Rough figures, taken from calculations and perturbed at random.

According to approximate r2SCAN+rVV10 with HSE06 band edges, the CBM of LaOBr relative to PtSTe for a vertical LaOBr/PtSTe heterostructure of monolayers equals about 0.93 eV.
When the C–Ti complex (C_O–Ti_Hf) in ferroelectric orthorhombic HfO₂ is treated with approximate hybrid DFT (HSE06), the transition level ε(3-/4-) measured down from the CBM is about 0.60 eV.
Going by approximate hybrid DFT (HSE06), the pair binding energy (neutral defects, energy cost of separating the pair) for the Al–Sn complex (Al_Si–Sn_Si) in diamond cubic Si (Fd3̄m) (remark: Al_Si–Sn_Si(0) may not be converged) should be about 0.15 eV.
Evaluating the CBM of WSe₂ relative to GaSe for a vertical WSe₂/GaSe heterostructure of monolayers with approximate r2SCAN+rVV10 with HSE06 band edges gives -0.29 eV.
Approximate hybrid DFT (HSE06) interstitial site energy in the bulk-like region of GaN, referenced to the main interfacial site for H as an interstitial at the interface of In0.25Ga0.75N on GaN(0001) (2.85×10¹⁴ per cm²): about 0.60 eV.
The predicted VBM of AlAs relative to GaAs for the interface between AlAs and the GaAs(001) substrate, using approximate DFT (r2SCAN), is about -0.6 eV.
Based on approximate DFT (r2SCAN), the grain boundary segregation energy per defect for a Σ = 7 (123) boundary in W with H inserted into interstice 2 is estimated at about -0.96 eV.
In the approximate r2SCAN+rVV10 with HSE06 band edges description of the In₂O₃(110)/GdAlO₃(100) heterojunction (remark: 4f levels left out), the CBM of In₂O₃ relative to GdAlO₃ is about -3.37 eV.
For a system consisting of Pnma NiGe(001) on Fm-3m Li2Se(111) (remark: this method failed a lab check: work of separation), the approximate r2SCAN+rVV10 work of separation (WoS) is 0.32 J m⁻².
When N on O's site next to a vacancy of O in rutile GeO2 (P42/mnm) is treated with approximate hybrid DFT (HSE06), the metastable transition level ε(3+/2+) measured from the VBM is about -0.15 eV.
For B in a void of the film (site 1, with 1 Co and 3 Si as neighbours) at a contact of amorphous Co0.50Si0.50 on Si, sample 1, we find the approximate r2SCAN (Ansatz, on VASP's structure) change in electron barrier height (ΔΦ_B,n) to be about 0.1 eV.
In approximate hybrid DFT (HSE06), the band offset shift (Ge − Si₀.₂₅Ge₀.₇₅) associated with Ge on (001)-oriented Si₀.₂₅Ge₀.₇₅ with Sn occupying Ge or Si lattice sites at the interface (1.59×10¹⁴ cm⁻²) (remark: the alloy is an ordered stand-in) is 0.02 eV.
Question: For the Al–C complex (Al_Si–C_N) in sinoite (Si₂N₂O), what is the pair binding energy (neutral defects, energy cost of separating the pair) in approximate hybrid DFT (HSE06)? Answer: 0.12 eV.
The vacancy formation energy E_f that approximate DFT (r2SCAN) assigns to migration of the Au_Ag–Vac_Ag pair in Ag (Fm3̄m, fcc) is 0.4 eV.
The approximate r2SCAN+rVV10 with HSE06 band edges prediction for the VBM of Bi₂O₂Se relative to GaSb of the Bi₂O₂Se(103)/GaSb(110) heterojunction is about -1.4 eV.
System: Tb on BAs(001) (remark: this method failed a lab check: a barrier's change between two contacts on one III–V crystal; this method failed a lab check: a barrier's change between two nitrides or other such compounds on Si or Ge; 4f levels left out); functional: approximate r2SCAN with HSE06 band edges; Φ_Bp: 1.1 eV.
In the case of Ga for Si in plane 2 (site 2, with 1 Ti and 4 Si as neighbours) at a contact of amorphous Ti0.50Si0.50 on Si, sample 7, the change in electron barrier height (ΔΦ_B,n) from approximate r2SCAN (VASP, unrelaxed) is 0.19 eV.
